Surrogate-model predictions for real and hypothetical materials (not first-principles results).

ML-r²SCAN+rVV10 shifted to the HSE06 gap run on CsTaOBr4 (space group C2) finished: double refraction for 589 nm light = 0.19
ML-r²SCAN shifted to the HSE06 gap run on monoclinic InYO2S (space group P21/m) finished: double refraction for 589 nm light = 0.12
ML-r²SCAN+U shifted to the HSE06 gap run on VMoF6 (space group Fm-3m) finished: double refraction for 589 nm light = 0.012
ML-r²SCAN shifted to the HSE06 gap run on trigonal NaKSO3 (space group P-3m1) finished: double refraction for 589 nm light = 0.07